| Compound | Method | Remark | Work of separation [J/m²] |
|---|---|---|---|
| ζ-Fe2N-type W2C (101)/cubic PtGe2 (110) | ML-r2SCAN+rVV10 | this method failed a lab check | 3.19 |
| cubic Ir (100)/cubic InAs (110) | ML-r2SCAN+rVV10 | this method failed a lab check | 3.05 |
| tetragonal BaTiO3 (100)/trigonal SrMg2Bi2 (10-11) | ML-r2SCAN+rVV10 | this method failed a lab check | 1.15 |
| rhombohedral CdCN2 (11-20)/α-CaF2 (110) | ML-r2SCAN+rVV10 | this method failed a lab check | 0.76 |
| cubic Pd3Sn (100)/cubic TaC (100) | ML-r2SCAN+rVV10 | this method failed a lab check | 2.82 |
| cubic TiN (100)/delafossite PtCoO2 (0001) | ML-r2SCAN+rVV10 | this method failed a lab check | 4.39 |
| anti-ThCr2Si2-type La2BiO2 (103)/orthorhombic YF3 (111) | ML-r2SCAN+rVV10 | this method failed a lab check | 1.06 |
| orthorhombic CrB (010)/tetragonal TiSb2 (110) | ML-r2SCAN+rVV10 | this method failed a lab check | 3.40 |
| rhombohedral Y2C (0001)/cubic ZrIr3 (111) | ML-r2SCAN+rVV10 | this method failed a lab check | 3.71 |
| P-3m1 ZrS2(0001) on P42/mnm SnO2(100), fit 2 | ML-r2SCAN+rVV10 | this method failed a lab check | 0.27 |
| orthorhombic SrGd2O4 (001)/L12-ordered CuAu3 (100) | ML-r2SCAN+rVV10 | this method failed a lab check | 1.36 |
| hexagonal GaN (11-20)/cubic YSe (100) | ML-r2SCAN+rVV10 | this method failed a lab check | 1.74 |
| monoclinic Ga2Se3 (010)/hexagonal WSe2 (0001) | ML-r2SCAN+rVV10 | this method failed a lab check | 0.25 |
| hexagonal Pt2Si3 (0001)/cubic BaSnO3 (100) | ML-r2SCAN+rVV10 | this method failed a lab check | 2.46 |
| Pnma La2TiO5(001) on Fm-3m CoSi2(111) | ML-r2SCAN+rVV10 | this method failed a lab check | 1.64 |
| hexagonal Re (10-10)/monoclinic TiO (20-1) | ML-r2SCAN+rVV10 | this method failed a lab check | 3.52 |
| orthorhombic Y3Ge4 (001)/orthorhombic inverse perovskite Sr3SiO (010) | ML-r2SCAN+rVV10 | this method failed a lab check | 1.37 |
| R-3m KHoS2(0001) on P63mc GaN(10-10) | ML-r2SCAN+rVV10 | this method failed a lab check | 0.31 |
| P63/mmc NbSe2(0001) on C2/m HgCdO2(100) | ML-r2SCAN+rVV10 | this method failed a lab check | 0.43 |
| tetragonal BaNb7O9 (001)/cubic GaP (100) | ML-r2SCAN+rVV10 | this method failed a lab check | 1.07 |
| P-31m Ta2N(10-10) on P63/mmc MoTe2(0001) | ML-r2SCAN+rVV10 | this method failed a lab check | 1.32 |
| cubic NiAl (110)/M-LiTa3O8 (110) | ML-r2SCAN+rVV10 | this method failed a lab check | 0.89 |
| Pm-3n W(111) on Pmc21 AlInN2(010) [wurtzite (10-10)] | ML-r2SCAN+rVV10 | this method failed a lab check | 3.91 |
| tetragonal HgCdTe2 (001) [zincblende (100)]/trigonal MgI2 (0001) | ML-r2SCAN+rVV10 | this method failed a lab check | 0.18 |